ML-r2SCAN+rVV10 with HSE06 band edges predicts that interstitial H in CsAuSiSe3 in C2/m (in the growth that favours it most) (remark: further charges may be stable) has an energy of defect formation with the Fermi level at the gap centre of 1.6 eV.
ML-r2SCAN with HSE06 band edges predicts that a manganese-on-gallium substitution in Ca₄Ga₄Sn₃Br₂O₁₂ in P-1 (in the growth limit that most favours this defect) (remark: further charges may be stable) has an energy of defect formation with the Fermi level at the gap centre of 0.9 eV.